Surrogate-model predictions

Task: estimate the ML-r²SCAN+rVV10 result for Ir3Si(001) [I4/mcm] grown on LaMg3(100) [Fm-3m].
Answer: interfacial work of separation 3.85 J m-2

Task: estimate the ML-r²SCAN+rVV10 result for 6H SiC(0001)B grown on HfO2(111) [Fm-3m].
Answer: interfacial work of separation 1.53 J m-2

Q: What does ML-r²SCAN+rVV10 give for P21/m NbSe3(10-1) on P63/mmc Zn(0001)?
A: The interfacial work of separation is 0.43 J m-2.

Q: What does ML-r²SCAN+rVV10 give for Ca(001) bonded to diamond-type C(110) (remark: this method failed its lab check)?
A: The interfacial work of separation is 2.8 J m-2.

Q: What does ML-r²SCAN+rVV10 give for Sb(0001) bonded to LaScO3(100) (remark: this method failed a lab check: a work of adhesion's change between two substrates)?
A: The interfacial work of separation is 0.44 J m-2.

Task: estimate the ML-r²SCAN+rVV10 result for CoGe(110) [C2/m] grown on NbSe2(0001) [P63/mmc].
Answer: interfacial work of separation 1.31 J m-2

Task: estimate the ML-r²SCAN+rVV10 result for P6/mmm AlB2(10-12) on Fm-3m ScSe(100).
Answer: interfacial work of separation 1.9 J m-2

Q: What does ML-r²SCAN+rVV10 give for CdSe(110) [F-43m] grown on Cu2ZnSiTe4(103) [I-42m]?
A: The interfacial work of separation is 0.5 J m-2.

Q: What does ML-r²SCAN+rVV10 give for Fe2B(211) [I4/mcm] grown on PdCoO2(0001) [R-3m]?
A: The interfacial work of separation is 4.89 J m-2.

Task: estimate the ML-r²SCAN+rVV10 result for FeSn(10-10) [P6/mmm] grown on Pd2B(010) [Pnnm].
Answer: interfacial work of separation 2.65 J m-2

Task: estimate the ML-r²SCAN+rVV10 result for SnO2(110) [P42/mnm] grown on HfSe2(0001) [P-3m1].
Answer: interfacial work of separation 0.31 J m-2

Task: estimate the ML-r²SCAN+rVV10 result for CoSi2(110) [Fm-3m] grown on TiAl(110) [P4/mmm].
Answer: interfacial work of separation 3.48 J m-2